Formula; Symmetry; Case; Functional; Remark; Result
amorphous Ge31As12S57; -; -; ML-r²SCAN+D3; a learned potential made the glass; estimated gap without tail states 2.0 eV
(10-10) MnTiZrCaO6 surface; P-6; from the bulk band edges; ML-HSE06; -; ionization energy 5.4 eV
ZrPd3; R-3m; -; ML-r2SCAN; -; bulk modulus 185 GPa
hexagonal AuSn(0001)/monoclinic ZnV2O6(10-1); -; -; ML-r²SCAN+rVV10; this method failed a lab check; work of separation 0.7 J/m²
AlGaAs2(110) contacted by SrVO3; -; -; ML-r2SCAN; -; interface energy -1.6 J/m²
CaNbAlPdF12; P-1; -; ML-r2SCAN; without LO-TO splitting; highest zone-center phonon frequency 716 cm-1
melt-quenched amorphous Zn36.4Al7.1Ga3.8O52.7; -; -; ML-r²SCAN+rVV10; a learned potential made the glass; density 5.1 g/cm³
NbPrCaBaO6; Pm; -; ML-r²SCAN+rVV10; -; shear modulus 65 GPa